Source of all values: a machine-learned model estimating the named method's output, not calculations or measurements. Some random noise has been added.

Going by ML-predicted HSE06, the incremental interstitial binding energy for an extra Fe atom between lattice sites held at the Ga3V cluster in germanium (remark: all defects neutral) should be about 2.8 eV.
Checked the ML-predicted HSE06 attachment energy (one extra neutral interstitial joining a neutral cluster, positive if bound) for the Mn interstitial trapped by a complex of one vacancy and one Zn on adjoining lattice sites in Ge and got 3.1 eV.
For the incremental interstitial binding energy for the complex formed when the Al_i defect joins a monovacancy with four In substituted in its first shell in Si (Fd-3m) (remark: all defects neutral), the ML-predicted HSE06 value is 1.8 eV.
For a system consisting of a monovacancy adjacent to Co on a host lattice site in Si (Fd-3m) (remark: all defects neutral), the ML-predicted HSE06 pair binding energy is 2.2 eV.
In this work, the neutral-pair binding energy (positive when the pair is more stable than its separate neutral parts) for substitutional Bi on the Si site directly beside Ge at a site normally held by Si in Si at the ML-predicted HSE06 level is 0.7 eV.
In the case of Te on the Ge sublattice directly beside substitutional H in germanium (remark: all defects neutral), the pairwise binding energy from ML-predicted HSE06 is 2.28 eV.
